## PbCa4Te5 (I4/m)
ML-HSE results
estimated bandgap energy: 2.32 eV

## Fe2Th2GeSi (P4mm)
ML-HSE results
estimated bandgap energy: 0.00 eV

## NaLi2ErNpCl8 (P4bm)
ML-HSE results
remark: 4f levels left out
estimated bandgap energy: 2.46 eV

## CuLaBaTe2S (Cmcm)
ML-HSE results
estimated bandgap energy: 1.38 eV

## Lu2SrS4 (Pnma)
ML-HSE results
estimated bandgap energy: 2.67 eV

## Nd7GdTa8O32 (Pna21)
ML-HSE results
remark: 4f levels left out
estimated bandgap energy: 5.36 eV

## CoLiBr2F (P21/m)
ML-HSE results
estimated bandgap energy: 3.89 eV

## C10H8BaO11Zn (P2/c)
ML-HSE results
estimated bandgap energy: 4.39 eV

## Ga7AlSb4As4 (P-42m)
ML-HSE results
estimated bandgap energy: 0.88 eV

## Eu2Rb2IBr3Cl6 (P-62m)
ML-HSE results
estimated bandgap energy: 0.04 eV

## Ga2SiGeAu8 (P4/mmm)
ML-HSE results
estimated bandgap energy: 0.00 eV

## La3BZr4O14 (P213)
ML-HSE results
estimated bandgap energy: 5.44 eV

## KRbCl2F2 (I4mm)
ML-HSE results
estimated bandgap energy: 4.40 eV

## Hg6Cu3Cd6ScSbTe18 (P-1)
ML-G0W0 with spin-orbit coupling results
estimated bandgap energy: 0.47 eV

## YBe4C2N (R-3m)
ML-HSE results
estimated bandgap energy: 0.87 eV

## Sn3Cu2Na4Sb3Te6 (P21)
ML-G0W0 with spin-orbit coupling results
estimated bandgap energy: 0.82 eV

## CuPS (C2/m)
ML-HSE results
estimated bandgap energy: 0.13 eV

## Hf3Ga3Na4O12F (P-43n)
ML-HSE results
estimated bandgap energy: 5.64 eV

## Fe2YCSb (Cmcm)
ML-HSE results
estimated bandgap energy: 0.00 eV

## Hf13Se24 (P-1)
ML-HSE results
estimated bandgap energy: 0.00 eV

## C8H15Cl3HgN2 (Cc)
ML-GW (G0W0 from r2SCAN) results
estimated bandgap energy: 5.92 eV

## BaNaRbSiS4 (Cc)
ML-HSE results
estimated bandgap energy: 4.11 eV

## LiYC2O6 (I-42d)
ML-HSE results
estimated bandgap energy: 7.07 eV

## Ga4In8Sb9As3 (P-43m)
ML-HSE06 with spin-orbit coupling results
estimated bandgap energy: 0.08 eV